formula & space group & case & method & remark & result \\
\hline
CdGaPS & R3m, rhombohedral & substitutional Eu impurity at the Cd site (EuCd), Δμ at the growth limit of lowest defect ΔHf & ML-r²SCAN with HSE06 band edges & further charges may be stable & formation energy with Fermi level in mid gap 1.7 eV \\
Bi25GaO39 & P1, triclinic & substitutional Cu impurity at the Ga site (CuGa), Δμ at the growth limit of lowest defect ΔHf & ML-r²SCAN with HSE06 band edges & further charges may be stable & formation energy with Fermi level in mid gap 0.5 eV \\
SiO2 & P3221, trigonal & substitutional C impurity at the Si site (CSi), Δμ at the growth limit of lowest defect ΔHf & ML-r²SCAN with HSE06 band edges & further charges may be stable & formation energy with Fermi level in mid gap 2.3 eV \\
ZnSiAs2 & I-42d, tetragonal & substitutional La impurity at the Zn site (LaZn), Δμ at the growth limit of lowest defect ΔHf & ML-r²SCAN with HSE06 band edges & further charges may be stable & formation energy with Fermi level in mid gap 3.0 eV \\
Li2GeO3 & Cmc21, orthorhombic & substitutional B impurity at the O site (BO), Δμ at the growth limit of lowest defect ΔHf & ML-r²SCAN with HSE06 band edges & further charges may be stable & formation energy with Fermi level in mid gap 4.4 eV \\
Zn2Sn2SbP3 & P2221, orthorhombic & substitutional Cr impurity at the Sb site (CrSb), Δμ at the growth limit of lowest defect ΔHf & ML-r²SCAN with HSE06 band edges & further charges may be stable & formation energy with Fermi level in mid gap 1.7 eV \\
NaDyO2 & R-3m & Na vacancy, in the growth that favours it most & ML-r²SCAN+rVV10 with HSE06 band edges & further charges may be stable & formation energy with Fermi level in mid gap -0.1 eV \\
YPO4 & P21/m, monoclinic & vacancy on the P sublattice (VP), Δμ at the growth limit of lowest defect ΔHf & ML-r²SCAN with HSE06 band edges & further charges may be stable & formation energy with Fermi level in mid gap 4.3 eV \\
SrHfP2 & I-42d, tetragonal & P antisite on the Hf site (PHf), Δμ at the growth limit of lowest defect ΔHf & ML-r²SCAN with HSE06 band edges & further charges may be stable & formation energy with Fermi level in mid gap 1.8 eV \\
Li4Y3ScS8 & R-3m, rhombohedral & vacancy on the S sublattice (VS), Δμ at the growth limit of lowest defect ΔHf & ML-r²SCAN+rVV10 with HSE06 band edges & further charges may be stable & formation energy with Fermi level in mid gap 0.1 eV \\
MgAs2Se4 & C2/m, monoclinic & substitutional Cu impurity at the Mg site (CuMg) & an ML model of the study of a defect (r²SCAN+rVV10, against HSE06's band edges) & further charges may be stable & defect's formation energy in mid-gap, under the growth that favours it 0.2 eV \\
K2CuGaS3 & C2/m & S on K's site, in the growth that favours it most & ML-r²SCAN with HSE06 band edges & further charges may be stable & formation energy with Fermi level in mid gap 1.3 eV \\